# Predictions of a model fitted to DFT for materials that may not exist

1T-TaS2 contact to 1L PdSe2 by ML-r2SCAN+rVV10 → Wad (unrelaxed) 0.29 J m⁻²
monolayer MoSe2 on MoSi2(110) by ML-r2SCAN+rVV10 → Wad (unrelaxed) 0.78 J m⁻²
VN(100) contact to 1L SnSe2 by ML-r2SCAN+rVV10 → Wad (unrelaxed) 0.88 J m⁻²
Fe(110) contact to 1L GaSe by ML-r2SCAN+rVV10 → Wad (unrelaxed) 1.07 J m⁻²
TiS2 contact to 1L MoTe2 by ML-r2SCAN+rVV10 → Wad (unrelaxed) 0.32 J m⁻²
CoSi2(111) contact to 1L GaTe by ML-r2SCAN+rVV10 → Wad (unrelaxed) 0.33 J m⁻²
monolayer BiOI on RhTe2 by ML-r2SCAN+rVV10 → Wad (unrelaxed) 0.24 J m⁻²
As(0001) contact to 1L PtTe2 by ML-r2SCAN+rVV10 → Wad (unrelaxed) 0.30 J m⁻²
Pd(100) contact to 1L SnSe2 by ML-r2SCAN+rVV10 → Wad (unrelaxed) 2.59 J m⁻²
CoSi2(111) contact to 1L WSSe (S side down) by ML-r2SCAN+rVV10 → Wad (unrelaxed) 0.38 J m⁻²
Tl(0001) contact to 1L h-BN by ML-r2SCAN+rVV10 → Wad (unrelaxed) 0.28 J m⁻²
monolayer WSSe (Se side down) on TiTe2 by ML-r2SCAN+rVV10 → Wad (unrelaxed) 0.28 J m⁻²